# Output of a DFT surrogate for real and hypothetical materials

We ran ML-r2SCAN on the (10-10) surface of Mn2GaC [P63/mmc] and found that its work function is 4.4 eV.
When the (102) surface of LaCuP2 [P4/nmm] is calculated with ML-r2SCAN, the surface energy is 0.9 J/m2.
When monoclinic strontium metaniobate (101) on top of rhombohedral RbLaSe₂(101̄4), coincidence cell 2 is calculated with ML-r2SCAN+rVV10 with HSE06 band edges, the valence offset (film less substrate) is -2.7 eV.
When Tl₂YNpO₆ [P6̄2m] is calculated with ML-r2SCAN, the mean lattice thermal conductivity with one isotope of each element at 300 K by the Boltzmann equation in r2SCAN is 1.8 W/(m K).
We ran ML-r2SCAN on (Gd,Pm)Ox-inserted amorphous SiO₂/HfO₂ (inserted cations: 50% Gd, 50% Pm) (remark: a learned potential made the glass; this method failed a lab check; the HfO2 is largely crystalline) and found that its threshold shift is -0.51 V.
We ran ML-r2SCAN+rVV10 on orthorhombic LaRh(001) on a hexagonal Y₅Ge₃(0001) substrate (remark: this method failed a lab check) and found that its work of separation is 2.5 J/m².
We ran ML-r2SCAN+rVV10 on 1L α-In₂Se₃ (tetrahedral indium down) on a titanium nitride (100) electrode and found that its unrelaxed work of separation is 0.6 J/m².
When Zr in an hcp Co matrix (T = 800 K) is calculated with ML-r2SCAN, the free energy of segregation to grain boundaries is -0.9 eV.
When the SrHfₓTi₁₋ₓO₃ (x = 0.5)–KTaₓSb₁₋ₓO₃ (x = 0.5) heterointerface (substrate: LaScO₃(001)) is calculated with an ML model of a dielectric-dependent hybrid + spin-orbit coupling (remark: this method failed a lab check), the electron barrier from the first layer into the second is -0.3 eV.
We ran ML-r2SCAN+rVV10 with HSE06 band edges on I4/mcm Ta2Si(101) on R-3m GeSb2Te4(0001) (remark: this method failed a lab check) and found that its electron barrier is 0.1 eV.
We ran ML-r2SCAN+rVV10 on rhodium(001) on top of MoSi-terminated trimolybdenum silicide (001) (A15 structure) (remark: this method failed a lab check) and found that its work of separation is 5.2 J/m².
We ran ML-r2SCAN on amorphous Zr94Lu6 oxide (remark: a learned potential made the glass) and found that its static dielectric constant is 24.
We ran ML-r2SCAN on a (001) slab of Nb₁₅Si₂Tc₁₁Ge₁₄ [Imm2] and found that its work function is 4.1 eV.
We ran ML-r2SCAN on the (114) surface of Ba20YGe12 [I-4] and found that its surface energy is 0.5 J/m2.
When monoclinic hafnium trisulfide (001) on top of orthorhombic Rb₂PtS₂(001), coincidence cell 2 is calculated with ML-r2SCAN+rVV10 with HSE06 band edges, the valence offset (film less substrate) is -1.2 eV.
We ran an ML model of the study of adsorption in HSE06+D4 (starting from r2SCAN+rVV10's structures) on a (001) slab of YAu₂Al₄Si [P4/nmm] and found that its adsorption energy of COOH by HSE06+D4 is -1.7 eV.